# A fitted model's guesses for real and hypothetical materials

Sc8ZnGa3Pd6Au in #71 by ML-DFT-r2SCAN -> predicted energy gap 0.00 eV
TiFeO3 in P21/m, interstitial Fe by ML-DFT-HSE06 (remark: further charges may be stable) -> (0/1+) charge transition level above the VBM 2.11 eV
amorphous 87.7ZnO–7Al2O3–5.3WO3 (mol%) by ML-DFT-r2SCAN (remark: a learned potential made the glass) -> static dielectric constant 12.5
Zr in #191, isolated S solute atom by ML-DFT-r2SCAN -> solution energy relative to the elemental solute -1.43 eV
Ba dissolved in Pt at 600 K by ML-DFT-r2SCAN -> free energy of grain boundary segregation -1.96 eV
amorphous Sb54Ge10Se14Te22 by ML-r2SCAN+rVV10 (remark: a learned potential made the glass) -> volumetric mass density 5.81 g/cm3
SrZrxSn1−xO3 (x = 0.75)/KTaO3 heterojunction grown on LaScO3(001) by an ML model of a dielectric-dependent hybrid + SOC (remark: this method failed a lab check) -> conduction band offset of the second layer with respect to the first layer -2.21 eV
(11-2)-oriented Mg2Sc2Ti13W2O37 surface in #6 by ML-r2SCAN+rVV10 -> VBM depth below vacuum 7.24 eV
Mg2V2S7 in #14, Vac_{V} defect by ML-r2SCAN with HSE06 band edges (remark: further charges may be stable) -> (1-/0) charge transition level above the VBM 1.44 eV
(301)-oriented Hf5Ga3 surface in #140 by ML-DFT-r2SCAN -> E_vac − EF 4.01 eV
CsFeSe2 in #12, T/K = 300 by ML-r2SCAN+rVV10 -> isotopically pure lattice thermal conductivity 1.08 W/m-K
amorphous P0.43Ga0.31Zr0.26O1.117N0.628 by ML-r2SCAN+rVV10 (remark: a learned potential made the glass) -> Young's modulus (Y) 113 GPa
Mg2Cr2Fe3Ru in Cm by ML-DFT-r2SCAN -> formation energy per atom 0.16 eV atom⁻¹
(100)-oriented MgHfCoPt surface in #216 by ML-DFT-r2SCAN -> E_vac − EF 4.16 eV
Cr2SiO4 in #227 by ML-DFT-HSE06 -> predicted energy gap 3.14 eV
Na2NiSnTe4 in I-4, Sn vacancy by ML-r2SCAN+rVV10 with HSE06 band edges (remark: further charges may be stable) -> (1-/0) charge transition level above the VBM 0.90 eV
Mo3Si contact on 6H-SiC(0001) by ML-DFT-r2SCAN -> γ_int 2.26 J/m²
LaSc2InHg2Rh in #17 by ML-DFT-r2SCAN -> incompressibility 80 GPa
Y4BiSb3 in I4/mmm, Bi and Sb on each other's sites, charge: 0 by ML-r2SCAN+rVV10 -> energy cost of swapping two nearby atoms 0.02 eV
RuW/amorphous ZrO2 interface, interfacial oxygen 7 nm⁻² by ML-DFT-r2SCAN (remark: a learned potential made the glass) -> work of separation W_sep without relaxation 2.60 J/m²
amorphous Al0.7Si0.3O1.65 on GaAs by ML-r2SCAN with hybrid band edges (remark: a learned potential made the glass; this method failed a lab check) -> electron barrier height 2.82 eV
BAs in P-1, B on As's site by ML-DFT-HSE06 (remark: further charges may be stable) -> (1-/0) charge transition level above the VBM 0.30 eV
monolayer SnS on 1T-TaSe2 by ML-r2SCAN+rVV10 with HSE06 band edges (remark: this method failed a lab check) -> Schottky barrier to the conduction band 1.73 eV
YSe contact on AlSb(001) by ML-DFT-r2SCAN -> γ_int -0.04 J/m²